Values estimated by a neural network for possibly hypothetical materials

Calculations on Tl(0001) in contact with V2O5(001) (shcherbinaite type) with ML-r2SCAN+rVV10 with HSE06 band edges yield an electron barrier of 0.5 eV.
With ML-r2SCAN+rVV10, we obtain for Bi4In2S9 (space group P-3c1) (remark: without LO-TO splitting) a highest zone-center phonon frequency of 311 cm-1.